Output of a DFT surrogate:

Q: What does ML-r2SCAN give for orthorhombic Au7In3Zr5 (Cmcm)?
A: The E_f is -0.54 eV/atom.

Q: What does ML-r2SCAN+rVV10 give for non-crystalline 24.2Al2O3-39.8TeO2-36HfO2 (mol%) (remark: a learned potential made the glass)?
A: The formation energy E_f is -2.66 eV/atom.

Task: estimate the ML-r2SCAN result for orthorhombic Cr3Fe2NbRh18(1 0 2) (Pmmm).
Answer: E_surf 2.53 J/m2

Q: What does ML-r2SCAN+U+rVV10 and HSE06 give for Rb2MgCrF6 (I4/mmm)?
A: The εs is 6.6.

Q: What does ML-r2SCAN give for non-crystalline Al0.78Sr0.22O1.011N0.253 (remark: a learned potential made the glass)?
A: The predicted band gap including tail states is 3.00 eV.

Q: What does ML-r2SCAN give for monoclinic Ca2LaO6V (P21/c)?
A: The εs is 74.

Q: What does ML-r2SCAN give for monoclinic AgScSe2 (C2/m)?
A: The average LTC at 300 K excluding isotope scattering, from r2SCAN Boltzmann transport calculations is 1.15 W m-1 K-1.

Task: estimate the ML-DD-RSH-CAM result for substitutional Li on the Mg site in tetragonal Cd2MgTe4Zn (I-4) (remark: further charges may be stable).
Answer: (+/0) charge transition level above the VBM 0.09 eV

Q: What does ML-r2SCAN with HSE06's shift give for amorphous Si55Y45 oxynitride with 73% N (remark: a learned potential made the glass; this method failed a lab check)?
A: The predicted band gap energy by the Tauc method is 3.88 eV.

Task: estimate the ML-r2SCAN with hybrid band edges result for an a-Sc0.7Al0.3O1.5 gate dielectric on SiGe (remark: a learned potential made the glass; this method failed a lab check).
Answer: electron barrier height 2.19 eV

Task: estimate the ML-r2SCAN result for W5Si3/Si(001), with B segregated at the interface.
Answer: interfacial energy γ 1.48 J/m2

Q: What does ML-r2SCAN give for MoCu7 (P-6m2)?
A: The orientation-averaged linear expansion coefficient α(300 K) is 13.9 10⁻⁶/K.

Task: estimate the ML-r2SCAN result for MnHfPtSi (F-43m).
Answer: modulus of elasticity in shear 38.8 GPa

Q: What does ML-r2SCAN+rVV10 with HSE06 band edges give for NiWO4(120) on GeO2(10-11) (P3221), lattice match 2?
A: The VBO (NiWO4 − GeO2) is 1.34 eV.

Task: estimate the ML-r2SCAN result for CsHB2V2O9 (P21/c).
Answer: effective mass (holes) 15.5 m0

Task: estimate the ML-r2SCAN result for PdSi on AlN(10-10).
Answer: interfacial energy γ 1.84 J/m2